Estimated by a model fitted to DFT

estimated r2SCAN+rVV10 run on Pbcn W2C(010) on top of Pm-3m NdHg(111) finished: separation work = 3.55 J m⁻²